Surrogate-model predictions

[ML-estimated r2SCAN+rVV10] Cmcm FeAl6(111) on Fm-3m Na2Se(111) (remark: this method failed a lab check: work of separation): work of separation = 0.46 J/m^2
[ML-estimated r2SCAN+rVV10] Mo(110) on hexagonal La(0001): work of separation = 3.13 J/m^2
[ML-estimated r2SCAN+rVV10] Ru(0001) on Li₂CO₃(001) (zabuyelite type) (remark: this method failed a lab check: a work of adhesion's change between two substrates): work of separation = 0.46 J/m^2
[ML-estimated r2SCAN+rVV10] PtSn(10-10) on IrSi(011): work of separation = 2.63 J/m^2
[ML-estimated r2SCAN+rVV10] Fm-3m NbN(100) on R-3m MoB2(01-12): work of separation = 2.95 J/m^2
[ML-estimated r2SCAN+rVV10] Pm-3m SrTl(100) on Pm-3m LaPd3(100): work of separation = 2.88 J/m^2
[ML-estimated r2SCAN+rVV10] CuAu(101) on B-ended AlB₂(0001) (aluminium diboride type) (remark: this method has passed no lab check, and failed one on pairs that react): work of separation = 2.35 J/m^2
[ML-estimated r2SCAN+rVV10] ZnPdF₆(0001) on Te₂O₅(10-1): work of separation = 0.72 J/m^2
[ML-estimated r2SCAN+rVV10] MnS(100) on TaON(100): work of separation = 1.15 J/m^2
[ML-estimated r2SCAN+rVV10] LaSe(100) on LaCuO₃(01-12): work of separation = 5.2 J/m^2
[ML-estimated r2SCAN+rVV10] Cu₃Sn(021) on ThGe(100): work of separation = 2.11 J/m^2
[ML-estimated r2SCAN+rVV10] YPt₂(111) on MgAu(100): work of separation = 2.94 J/m^2
[ML-estimated r2SCAN+rVV10] MoSe₂(0001) on CrSBr(001): work of separation = 0.23 J/m^2
[ML-estimated r2SCAN+rVV10] RbAu(100) on Sr₂TiO₄(001): work of separation = 0.48 J/m^2
[ML-estimated r2SCAN+rVV10] TaB₂(10-11) on CuAu(110): work of separation = 2.67 J/m^2
[ML-estimated r2SCAN+rVV10] Mo₂C(101) on LiCl(100) (remark: this method failed a lab check: work of separation): work of separation = 0.89 J/m^2